Surrogate-model predictions for materials that may not exist (not simulated directly)

When a cubic BAs(110)/rhombohedral Bi2Te3(0001) heterostructure is calculated with ML-r2SCAN+rVV10 with HSE06 band edges, the valence offset (film less substrate) is 0.27 eV.